Calculated results with some random noise added

N_O–V_O pair with charge +1 in HfO2 (monoclinic) was studied in approximate r2SCAN, where its migration barrier (along [1 -1 0]) equals 2.39 eV.